Task: estimate the ML-r²SCAN with HSE06's shift result for non-crystalline 61SiO2–29CaO–10MgO (mol%) (remark: a learned potential made the glass; this method failed a lab check).
Answer: estimated optical band gap (Tauc) 6.47 eV

Task: estimate the ML-r²SCAN with HSE06's shift result for non-crystalline 56.1SiO2–26.9CaO–9.4Al2O3–7.6B2O3 (mol%) (remark: a learned potential made the glass; this method failed a lab check).
Answer: estimated optical band gap (Tauc) 6.74 eV

Task: estimate the ML-r²SCAN with HSE06's shift result for non-crystalline Sb35P6Se43Te16 (remark: a learned potential made the glass; this method failed a lab check).
Answer: estimated optical band gap (Tauc) 1.11 eV

Task: estimate the ML-r²SCAN with HSE06's shift result for amorphous Al40Si21Ta19Nb20 oxide (remark: a learned potential made the glass; this method failed a lab check).
Answer: estimated optical band gap (Tauc) 4.57 eV

Q: What does ML-r²SCAN with HSE06's shift give for amorphous Al62Hf38 oxynitride with 15% N (remark: a learned potential made the glass; this method failed a lab check)?
A: The estimated optical band gap (Tauc) is 4.63 eV.

Task: estimate the ML-r²SCAN with HSE06's shift result for non-crystalline Si0.52Ca0.36Ba0.12O0.495N0.683 (remark: a learned potential made the glass; this method failed a lab check).
Answer: estimated optical band gap (Tauc) 4.10 eV

Task: estimate the ML-r²SCAN with HSE06's shift result for non-crystalline In25Ge15Se60 (remark: a learned potential made the glass; this method failed a lab check).
Answer: estimated optical band gap (Tauc) 1.36 eV

Task: estimate the ML-r²SCAN with HSE06's shift result for amorphous Nb73Y16Si11 oxynitride with 34% N (remark: a learned potential made the glass; this method failed a lab check).
Answer: estimated optical band gap (Tauc) 3.25 eV

Task: estimate the ML-r²SCAN with HSE06's shift result for non-crystalline Sb6Te94 (remark: a learned potential made the glass; this method failed a lab check).
Answer: estimated optical band gap (Tauc) 0.45 eV

Task: estimate the ML-r²SCAN with HSE06's shift result for non-crystalline 42.6Al2O3–52.9HfO2–4.4Ta2O5 (mol%) (remark: a learned potential made the glass; this method failed a lab check).
Answer: estimated optical band gap (Tauc) 5.36 eV

Task: estimate the ML-r²SCAN with HSE06's shift result for amorphous Si65Ni22La13 oxide (remark: a learned potential made the glass; this method failed a lab check).
Answer: estimated optical band gap (Tauc) 5.71 eV

Task: estimate the ML-r²SCAN with HSE06's shift result for amorphous Al76Hf24 oxynitride with 50% N (remark: a learned potential made the glass; this method failed a lab check).
Answer: estimated optical band gap (Tauc) 4.00 eV